compound & symmetry & system & functional & remark & result \\
\hline
Sc6MoSb2 & P-62m & (10-10) surface & ML-r²SCAN & - & workfunction 3.23 eV \\
InP(110)/CdSnP$_{2}$(110) interface & - & - & ML-r²SCAN+rVV10 with HSE06 band edges & - & valence band offset (InP relative to CdSnP$_{2}$) -0.09 eV \\
melt-quenched amorphous Sn$_{41}$As$_{16}$Se$_{43}$ & - & - & ML-r²SCAN+D3 & a learned potential made the glass & formation energy -0.19 eV per atom \\
rhombohedral Ca$_{12}$PdAu$_{6}$ & R$\bar{3}$, no. 148 & - & ML-r²SCAN & - & ρ(300 K) 56 μΩ cm \\
β-Ga$_{1.25}$Al$_{0.75}$O$_{3}$/β-In$_{0.5}$Al$_{0.5}$GaO$_{3}$ heterojunction, coherently strained to (001)-oriented β-Al$_{0.5}$Ga$_{1.5}$O$_{3}$ & - & - & an ML model of a dielectric-dependent hybrid + spin-orbit coupling & this method failed a lab check & conduction band offset (β-Al$_{0.5}$In$_{0.5}$GaO$_{3}$ relative to β-Al$_{0.75}$Ga$_{1.25}$O$_{3}$) -0.74 eV \\
CaIr2Pt3 & Cmcm & - & ML-r²SCAN & - & ħω_p 3.89 eV \\
melt-quenched amorphous Se$_{32}$Sb$_{18}$As$_{50}$ & - & - & ML-r²SCAN+D3 & a learned potential made the glass & predicted band gap excluding tail states 1.34 eV \\
amorphous In15Sb85 & - & - & ML-r²SCAN+rVV10 & a learned potential made the glass & mass density 6.23 g/cm3 \\
hexagonal Zr$_{2}$RhAl$_{3}$ & P6$_{3}$/mmc, no. 194 & - & ML-r²SCAN & - & incompressibility 142 GPa \\
1L MoSe$_{2}$/Cu(110) interface & - & - & ML-r²SCAN+rVV10 with HSE06 band edges & this method failed a lab check & electron injection barrier 0.59 eV \\
Sc4SnGeN2 & P-6m2 & - & ML-r²SCAN & - & incompressibility 124 GPa \\
monoclinic Pr$_{3}$Al$_{2}$CuO$_{9}$ & P2/m, no. 10 & (001)-oriented surface, from the bulk band edges & ML-r²SCAN & 4f levels left out & ionisation energy 6.24 eV \\
amorphous Ge92B8 oxynitride with 50% N & - & - & ML-r²SCAN & a learned potential made the glass & static dielectric constant ε$_{0}$ 9.4 \\
MgS(100) with a rhombohedral Al$_{2}$O$_{3}$(01$\bar{1}$2) overlayer & - & - & ML-r²SCAN+rVV10 & this method failed a lab check & work of separation 1.25 J m-2 \\
amorphous Sb31Ag55Hf14 & - & - & ML-r²SCAN+rVV10 & a learned potential made the glass & mass density 9.30 g/cm3 \\
Y3PbN & Pm-3m & - & ML-r²SCAN & - & ρ(300 K) 36.9 μΩ cm \\
Si(110) with a NiTe$_{2}$(0001) overlayer, coincidence cell 2 & - & - & ML-r²SCAN+rVV10 & this method failed a lab check & work of separation 1.22 J m-2 \\
triclinic Mo(AsH$_{3}$)O$_{3}$ & P1, no. 1 & - & ML-r²SCAN+rVV10 & - & predicted energy gap 2.14 eV \\
Ru(0001) bonded to YAlO$_{3}$(001) & - & - & ML-r²SCAN+rVV10 with HSE06 band edges & - & electron injection barrier 3.54 eV \\
rhombohedral barium hexafluoronickelate(IV) & R$\bar{3}$m, no. 166 & (01$\bar{1}$2)-oriented surface, from the bulk band edges & ML-HSE06 & - & ionisation energy 10.51 eV \\
Y3AuSe & Cmcm & - & ML-r²SCAN & - & ρ(300 K) 89 μΩ cm \\
cubic Zr$_{2}$TcMo & Fm$\bar{3}$m, no. 225 & - & ML-r²SCAN & - & incompressibility 169 GPa \\
amorphous Si66Y29Al5 oxynitride with 15% N & - & - & ML-r²SCAN & a learned potential made the glass & static dielectric constant ε$_{0}$ 8.8 \\
La10In3Ag5Ir2S25 & P-1 & - & ML-HSE06 & - & predicted energy gap 2.17 eV \\